## Pb$_{0.5}$Ba$_{0.5}$TiO$_3$/Sr$_{0.5}$Ba$_{0.5}$TiO$_3$ heterostructure, strained to SrTiO$_3$ (001)
an ML model of a dielectric-dependent hybrid + spin-orbit coupling results
remark: this method failed a lab check
conduction band offset of the second layer with respect to the first layer: 0.1 eV